Surrogate-model predictions

{"compound": "orthorhombic Rh2S3(001) with a tetragonal PbTiO3(100) overlayer", "method": "surrogate r2SCAN+rVV10", "work of separation [J/m²]": 0.78}
{"compound": "tetragonal ZnP2(001) with a monoclinic NbAs2(10-1) overlayer", "method": "surrogate r2SCAN+rVV10", "remark": "this method failed a lab check: work of separation", "work of separation [J/m²]": 0.8}
{"compound": "tetragonal Sr2Nb5O9(001) with a cubic Pd13Te3(100) overlayer", "method": "surrogate r2SCAN+rVV10", "work of separation [J/m²]": 1.67}
{"compound": "hexagonal ZnS(0001)B with a monoclinic PbTi3O7(001) overlayer", "method": "surrogate r2SCAN+rVV10", "work of separation [J/m²]": 0.67}
{"compound": "cubic Cu3Au(100) with an orthorhombic HfSi(210) overlayer", "method": "surrogate r2SCAN+rVV10", "work of separation [J/m²]": 3.41}
{"compound": "rhombohedral Ba3Nb2O8(01-12) with a hexagonal Mg(10-11) overlayer", "method": "surrogate r2SCAN+rVV10", "remark": "this method failed a lab check: work of separation", "work of separation [J/m²]": 0.78}
{"compound": "hexagonal Ti2GaC(0001) with an orthorhombic YGe(001) overlayer", "method": "surrogate r2SCAN+rVV10", "work of separation [J/m²]": 2.91}
{"compound": "cubic InTe(110) with a cubic La(100) overlayer", "method": "surrogate r2SCAN+rVV10", "work of separation [J/m²]": 2.06}
{"compound": "Fdd2 Y3Ge5(011) on I4/mmm TaNi2(001)", "method": "surrogate r2SCAN+rVV10", "work of separation [J/m²]": 3.4}
{"compound": "cubic Ag(111) with a cubic Co2MnSn(100) overlayer", "method": "surrogate r2SCAN+rVV10", "work of separation [J/m²]": 2.82}
{"compound": "Fm-3m Ag(111) on P63/mcm Nb5N6(0001)", "method": "surrogate r2SCAN+rVV10", "work of separation [J/m²]": 1.84}
{"compound": "hexagonal Hf2S(0001) with a hexagonal YbSi2(11-20) overlayer", "method": "surrogate r2SCAN+rVV10", "work of separation [J/m²]": 2.85}
{"compound": "La(001) on Nb-ended NbB2(0001) (aluminium diboride structure)", "method": "surrogate r2SCAN+rVV10", "remark": "this method has passed no lab check, and failed one on pairs that react", "work of separation [J/m²]": 2.93}
{"compound": "cubic Ag2O(100) with a tetragonal Sr2Nb5O9(001) overlayer", "method": "surrogate r2SCAN+rVV10", "remark": "this method failed a lab check: work of separation", "work of separation [J/m²]": 2.56}
{"compound": "Fm-3m ScS(100) on P2/c ScNbO4(110)", "method": "surrogate r2SCAN+rVV10", "remark": "this method failed a lab check: work of separation", "work of separation [J/m²]": 0.81}
{"compound": "Pnma TiB(001) on I4/m Ti5Te4(110)", "method": "surrogate r2SCAN+rVV10", "work of separation [J/m²]": 1.88}